Predictions of a model fitted to DFT

Sc2ZrSnB (P4/mmm) / ML-r2SCAN / plasma frequency ωp: 3.03 eV
CsK3Ag2As2 (Pm, No. 6) / ML-r²SCAN+rVV10 / effective hole mass: 3.3 m_e
Cs4K2Bi2PdF14 (P-1, No. 2) / ML-r2SCAN (remark: without LO-TO splitting) / highest Γ-point phonon frequency: 500 cm-1
In3LuSb4 (I-42m), interstitial Sb / ML-r²SCAN+rVV10 with HSE06 band edges (remark: further charges may be stable) / charge-state transition level (0/1-) referenced to the VBM: 0.59 eV
Zr2WSi2 (P4/mbm, No. 127) / ML-r2SCAN / G: 119 GPa
molybdenum (Im-3m, No. 229), dilute Zr dopant / ML-r2SCAN / solution energy relative to the elemental solute: -0.18 eV
ZnB4As4Te (Cmc2_1, No. 36) / ML-HSE06 / predicted VBM–CBM gap: 1.69 eV
amorphous Si51Sr32Ta17 oxide / ML-r2SCAN (remark: a learned potential made the glass) / predicted energy gap including band tails: 4.12 eV
amorphous SiO2/HfO2 gate stack with 50% Ca–50% U oxide dipole layer / ML-r2SCAN (remark: a learned potential made the glass; this method failed a lab check; the HfO2 is largely crystalline) / ΔVth: -0.382 V
Ca3Zn8In (R3m) / ML-r2SCAN / bulk modulus B: 56 GPa
Be6Mo2AsWN7 (Pna2_1, No. 33) / ML-HSE06 / enthalpy of formation: -0.83 eV per atom
Na7S4 (I4_1, No. 80) / ML-r2SCAN / bulk modulus B: 28.1 GPa
BaCa5P4 (C2/m, No. 12) / ML-r²SCAN+rVV10 / electron effective mass m*: 0.70 m_e
Ta2Ba3Au6 (C2/m) / ML-r2SCAN / enthalpy of formation: -0.46 eV per atom
Sr3La6Y3ScZn2In6 (Pmmm, No. 47) / ML-r2SCAN / plasma frequency ωp: 1.84 eV
tetragonal YSi2 (001) on a SrGa2Te4 (010) substrate / ML-r²SCAN+rVV10 with HSE06 band edges (remark: this method failed a lab check) / n-type SBH: 0.26 eV
Au(001) on ThO2(111) (fluorite structure) / ML-r²SCAN+rVV10 with HSE06 band edges / n-type SBH: 3.19 eV
B3AlP4 (P-43m, No. 215) / ML-r2SCAN / mean linear CTE at 300 K: 3.5 ppm/°C
Al2O3-SiO2-SrO glass (molar ratio 31.6:55.3:13.2) / ML-HSE06 (remark: a learned potential made the glass) / predicted energy gap including band tails: 5.52 eV
CaLa2SnSbSe6 (C2/m), (101) surface / ML-r²SCAN+rVV10 / ionisation energy: 4.65 eV
SrCaBe3Zn3Te8 (C2, No. 5) / ML-r²SCAN+rVV10 / bulk modulus B: 43.5 GPa
HgCd2SeS2 (Cmc21), Cd vacancy, in the growth that favours it most / ML-r²SCAN+rVV10 with HSE06 band edges (remark: further charges may be stable) / defect formation enthalpy with the Fermi energy at midgap: 1.79 eV
CuIrO5 (P-4m2, No. 115) / ML-r2SCAN / bulk modulus B: 59 GPa
AgMg (110)/VN (110) (rock salt type) / ML-r²SCAN+rVV10 (remark: this method failed a lab check) / interface separation energy: 2.32 J m-2
SrSi3 deposited on a-Al2O3 / ML-r2SCAN (remark: a learned potential made the glass; this method failed a lab check) / EWF: 3.38 eV
MgAu8Zn2 (C2/m, No. 12) / ML-r2SCAN / plasma frequency ωp: 6.94 eV
RbNi2P2 (Cmcm, No. 63), (011) surface plane / ML-r2SCAN / E_surf: 0.70 J m-2
ThNiSn (100) on PdCoO2 (01-15) / ML-r²SCAN+rVV10 (remark: this method failed a lab check) / work of separation per unit area: 2.97 J m-2
MgCdAs4 (P21/c), (001) surface / ML-r2SCAN / E_surf: 0.47 J m-2
KTh2Te2S (P-3m1, No. 164), (01-12) surface plane / ML-r2SCAN / E_surf: 0.45 J m-2
TlZnCl4 (C2/c, No. 15), at 300 K / ML-r²SCAN+U / lattice thermal conductivity κ_pure of isotopically pure material: 0.46 W/m·K
single-layer WSSe (Se side down) supported on ZrSiTe / ML-r²SCAN+rVV10 / ideal work of separation (unrelaxed): 0.29 J m-2